Estimates for ideal, clean interfaces

bcc Cs(100)/hexagonal Hf(0001) | estimated r²SCAN+rVV10 | separation work: 0.98 J m-2
Pm-3m LiTl(111) on P-3m1 CaMg2Sb2(0001) | estimated r²SCAN+rVV10 (remark: this method failed a lab check: work of separation) | separation work: 1.13 J m-2